Crystal, Functional, Remark, Estimated optical band gap E_g from the Tauc plot [eV]
"BaO–Ta₂O₅–ZrO₂ glass (73.1 mol% BaO, 14.3 mol% Ta₂O₅, 12.6 mol% ZrO₂)", ML-r2SCAN with HSE06's shift, a learned potential made the glass; this method failed a lab check, 4.95
amorphous Sb65Si6Te29, ML-r2SCAN with HSE06's shift, a learned potential made the glass; this method failed a lab check, 0.32
amorphous B91Mg9 oxide, ML-r2SCAN with HSE06's shift, a learned potential made the glass; this method failed a lab check, 7.69
amorphous Hf51Nb28Ti21 oxide, ML-r2SCAN with HSE06's shift, a learned potential made the glass; this method failed a lab check, 4.23